ML estimates:

Fe(110) coating on Al-terminated LiAlO2(101) (γ-LiAlO2 structure); ML-r²SCAN+rVV10 with HSE06 band edges; electron barrier: 3.00 eV
CuPd(110) coating on SnO(001) (litharge structure); ML-r²SCAN+rVV10 with HSE06 band edges; electron barrier: -0.18 eV
CuAu(101) coating on Sr2TiO4(001) (K2NiF4 structure); ML-r²SCAN+rVV10 with HSE06 band edges; electron barrier: 1.23 eV
Rh(001) coating on SrSnO3(001) (orthorhombic perovskite structure); ML-r²SCAN+rVV10 with HSE06 band edges; electron barrier: 0.61 eV
Be(0001) coating on ZnTiO3(10−14) (ilmenite structure); ML-r²SCAN+rVV10 with HSE06 band edges; electron barrier: 1.09 eV
CuZn(110) coating on Li2SiO3(100) (lithium metasilicate structure); ML-r²SCAN+rVV10 with HSE06 band edges; electron barrier: 3.57 eV
La(111) coating on LiF(110) (rock salt structure); ML-r²SCAN+rVV10 with HSE06 band edges; electron barrier: 4.36 eV
Rh(001) on Y2SiO5(−111) (X2 oxyorthosilicate structure); ML-r²SCAN+rVV10 with HSE06 band edges; electron barrier: 3.35 eV
Ni(111) coating on LaInO3(100) (orthorhombic perovskite structure); ML-r²SCAN+rVV10 with HSE06 band edges; electron barrier: 1.56 eV
Os(0001) coating on SiC(10−10) (4H structure); ML-r²SCAN+rVV10 with HSE06 band edges; electron barrier: 1.83 eV
Ru(0001) coating on Sr2TiO4(001) (K2NiF4 structure); ML-r²SCAN+rVV10 with HSE06 band edges; electron barrier: 0.83 eV
CoAl(110) coating on Sc2Si2O7(110) (thortveitite structure); ML-r²SCAN+rVV10 with HSE06 band edges; electron barrier: 1.88 eV
Sc(0001) coating on Al2O3(100) (β-gallia structure); ML-r²SCAN+rVV10 with HSE06 band edges; electron barrier: 1.52 eV
Ir(001) on AlPO4(10−12) (berlinite structure); ML-r²SCAN+rVV10 with HSE06 band edges; electron barrier: 3.45 eV
Pt(111) coating on PbWO4(001) (scheelite structure); ML-r²SCAN+rVV10 with HSE06 band edges; electron barrier: 2.17 eV
Ti(0001) coating on MgSiN2(100) (β-NaFeO2 structure); ML-r²SCAN+rVV10 with HSE06 band edges; electron barrier: 2.42 eV